# Surrogate-model predictions for real and hypothetical materials (not simulated directly)

compound	space group	case	theory	E_vac − E_CBM [eV]
Ac3In13O24	C2	(110) surface, from the bulk band edges	ML-r²SCAN	4.01
(110) GaP surface	F-43m	from the bulk band edges	ML-r²SCAN	3.65
(0001) BaCaBe2Cd2As4 surface	P-3m1	from the bulk band edges	ML-r²SCAN	2.95
(13-3) HgCd2Te3 surface	Cc	from the bulk band edges	ML-HSE	4.61
(110) SrMgF4 surface	Cmc21	from the bulk band edges	ML-r²SCAN	0.26
(110) AgMg2GaSe4 surface	I-42m	from the bulk band edges	ML-HSE	3.95
(10-3) Na2Ga2B2As4O16(OH)2 surface	P-1	from the bulk band edges	ML-HSE	3.81
(11-1) Ca3TaO8 surface	C2/m	from the bulk band edges	ML-r2SCAN+U	3.78
(151) SrMnCuF8 surface	Cmcm	from the bulk band edges	ML-HSE	5.84
(10-110) Ba2CaB6O12 surface	R-3c	from the bulk band edges	ML-r²SCAN	1.17
(101) BaCaTa2S7 surface	Pnma	from the bulk band edges	ML-HSE	4.53
(106) ZrCrO4 surface	C2/m	from the bulk band edges	ML-r2SCAN+U	5.51
(100) Zn3SiO4F2 surface	Pnma	from the bulk band edges	ML-HSE	3.67
(211) HfZrO4 surface	I41/a	from the bulk band edges	ML-HSE	2.72
ZnZrN2	P3m1	(11-20) surface, from the bulk band edges	ML-r²SCAN	1.67
Ca2CeO4	Pbam	(120) surface, from the bulk band edges	ML-HSE	1.66
(10-11) In(OH)3 surface	P63/m	from the bulk band edges	ML-r²SCAN	3.38
(110) ZnCrO4 surface	Cmcm	from the bulk band edges	ML-HSE	6.38
(100) BiGaO3 surface	I4132	from the bulk band edges	ML-r²SCAN	2.74
Sc2AlVO6	C2/c	(001) surface, from the bulk band edges	ML-r2SCAN+U	3.09
(100) Rb2CeCl6 surface	Fm-3m	from the bulk band edges	ML-HSE	4.34
(001) AgPdGaO4 surface	Imma	from the bulk band edges	ML-r²SCAN	5.07
(100) Ca4Zr3O10 surface	I4/mmm	from the bulk band edges	ML-HSE	0.89
(110) ZnSnSbP surface	Cc	from the bulk band edges	ML-r2SCAN+rVV10	4.04
(100) Ca2SnS4 surface	Pnma	from the bulk band edges	ML-HSE	3.79
(110) MgZnSn2As4 surface	I-4	from the bulk band edges	ML-HSE	4.37
(001) In6BiAsO6 surface	C2/m	from the bulk band edges	ML-HSE	4.07
(10-4) Cs3AlSb2 surface	P21/c	from the bulk band edges	ML-HSE	1.10
MnSiO3	R-3	(0001) surface, from the bulk band edges	ML-HSE	-0.32
(130) Bi3InTe6 surface	Cmc21	from the bulk band edges	ML-HSE	4.23
(10-2) C4Cl6Mn2O6 surface	P21/c	from the bulk band edges	ML-HSE	2.88
(010) SiO2 surface	Pbca	from the bulk band edges	ML-r²SCAN	3.03